Estimates, from a fitted model

Columns: ML-estimated bulk modulus B [GPa]; ML-estimated enthalpy of formation ΔH_f [eV/at.]; ML-estimated volume per atom [Å^3]; ML-estimated polycrystalline Young's modulus [GPa]
SnNi2Se3 is 78, -0.39, 18.8, 96
PtGe2.99B0.01P4 is 120, -0.32, 18.7, 150
LuBiO3 is 90, -2.5, 14.7, 117
Sb0.3P0.7 is 38, -0.03, 22, 62
Nb6Na8O19 is 90, -2.6, 12.3, 126
MnZr is 110, -0.22, 17.2, 129
OS is 9, -0.9, 19.5, 16.5
Ba4MgO19Si2Sr10 is 90, -3.2, 16.4, 118
BeSiP2 is 100, -0.50, 16.5, 175
Cd13Te10Se3 is 44, -0.55, 32, 40.0
Ce2Mg is 27, -0.08, 32, 37.7
Y2CaGd2O7 is 140, -3.8, 14.1, 173
AgBa2 (No. 140) is 15, -0.18, 44, 18.8
ScAsSe4 is 28, -0.79, 25, 37.0
Ba0.42Ni4Sb9.26Sn2.74 is 78, -0.26, 23, 106
tristrontium diantimonide (No. 206) is 33, -1.1, 38, 44.5
Ga3Ca8 (No. 2) is 28, -0.33, 33, 36.4
Fe2V2O7 is 140, -2.1, 11.5, 153
Cr2V7TaO23 is 57, -2.4, 14.7, 84
ZnK2C2O6 is 50, -1.9, 12.6, 63
LaSb12Ir4 is 110, -0.47, 24, 142
Er2Ge4N6C (No. 14) is 120, -0.67, 13.6, 176
Co2Tl is 120, 0.29, 14.5, 91
ReSrH9 is 26, -0.22, 9.7, 44.5